## SrPbO2 (space group C2/c)
ML-r²SCAN results
ε∞: 4.83

## Ba3CaAg8Si4S16 (space group F222)
ML-DD-RSH-CAM with spin-orbit coupling results
predicted VBM–CBM gap: 2.45 eV

## R-3m Bi(01-12) on Immm RbO(011)
ML-r²SCAN+rVV10 results
remark: this method failed a lab check
ideal work of separation (W_sep): 0.30 J m-2

## Zn0.375Cd0.625Se/In0.625Ga0.375As on InP(001)
ML-HSE06 with spin–orbit coupling results
remark: this method failed a lab check
conduction-band offset (second layer minus the first layer): -0.25 eV

## Mg8Al3In3Pd14 (space group P-42m)
ML-r²SCAN results
bulk elastic modulus: 121 GPa

## Si0.96875Sn0.03125/Zn0.875Cd0.125Se heterostructure on a (110) Al0.375Ga0.625P substrate
ML-HSE06 with spin–orbit coupling results
remark: this method failed a lab check
conduction-band offset (second layer minus the first layer): 0.28 eV

## HgV2O6 (space group Pbcn)
ML-r²SCAN results
predicted VBM–CBM gap: 2.27 eV

## Si2SeTe3 (space group Cm), interstitial hydrogen (H_i), in the growth that favours it most
ML-r²SCAN+rVV10 with HSE06 band edges results
remark: further charges may be stable
E_form (EF at midgap): 1.53 eV

## TbHg(111) on top of VFeSb(110)
ML-r²SCAN+rVV10 with HSE06 band edges results
remark: this method failed a lab check; 4f levels left out
n-type barrier height: 0.69 eV

## Sr5Ni2Al3 (space group Cmcm), neutral Ni vacancy, Ni-rich
ML-r²SCAN results
E_f: 0.94 eV

## Cs4CdPdTe4 (space group Ibam)
ML-r²SCAN+rVV10 results
hole effective mass: 2.08 mₑ

## amorphous Si53Zn47 oxynitride with 25% N
ML-r²SCAN with HSE06's shift results
remark: a learned potential made the glass; this method failed a lab check
predicted Tauc gap: 3.88 eV